Estimated by a model fitted to DFT

1. orthorhombic Ag3Sn(100) deposited on orthorhombic K2PtS2(011): surrogate r2SCAN+rVV10 (remark: this method failed a lab check: work of separation) work of separation (WoS) 0.54 J/m^2
2. orthorhombic Ca2Ge(001) deposited on cubic CdTe(111)B: surrogate r2SCAN+rVV10 work of separation (WoS) 1.23 J/m^2
3. cubic CoSi2(111) deposited on rock-salt HgPo(100): surrogate r2SCAN+rVV10 work of separation (WoS) 1.3 J/m^2
4. tetragonal FeNi(100) deposited on monoclinic V2O5(001): surrogate r2SCAN+rVV10 (remark: this method failed a lab check: work of separation) work of separation (WoS) 2.72 J/m^2
5. orthorhombic ScGe(010) deposited on orthorhombic YSi(010): surrogate r2SCAN+rVV10 work of separation (WoS) 1.6 J/m^2
6. hexagonal NiAs(10-11) deposited on tetragonal CoPt(101): surrogate r2SCAN+rVV10 work of separation (WoS) 2.91 J/m^2
7. fcc Au(100) deposited on cubic Rb2SnCl6(100): surrogate r2SCAN+rVV10 (remark: this method failed a lab check: work of separation) work of separation (WoS) 0.27 J/m^2
8. P-6m2 TaN(10-10) on F-43m InAs(110): surrogate r2SCAN+rVV10 (remark: this method failed a lab check: work of separation) work of separation (WoS) 0.63 J/m^2
9. Fm-3m Pt(110) on P21/c MoO2(100): surrogate r2SCAN+rVV10 work of separation (WoS) 2.17 J/m^2
10. cubic RhSi(110) deposited on cubic PbTe(100): surrogate r2SCAN+rVV10 (remark: this method failed a lab check: work of separation) work of separation (WoS) 0.9 J/m^2
11. tetragonal MoO2(101) deposited on hexagonal LiPd(10-10): surrogate r2SCAN+rVV10 work of separation (WoS) 2.27 J/m^2
12. tetragonal Mn2Au(103) deposited on D03 Fe3Si(110): surrogate r2SCAN+rVV10 work of separation (WoS) 3.25 J/m^2
13. tetragonal CoSn2(110) deposited on hexagonal Zn(0001): surrogate r2SCAN+rVV10 work of separation (WoS) 1.62 J/m^2
14. tetragonal PdHg(101) deposited on zircon-type HfSiO4(110): surrogate r2SCAN+rVV10 (remark: this method failed a lab check: work of separation) work of separation (WoS) 0.51 J/m^2
15. TiSi2(010) [Fddd] deposited on tetragonal V8N(100): surrogate r2SCAN+rVV10 work of separation (WoS) 4.46 J/m^2
16. Ti(0001) on SnO(001): surrogate r2SCAN+rVV10 (remark: this method failed a lab check: a work of adhesion's change between two substrates) interfacial cleavage energy 1.49 J/m^2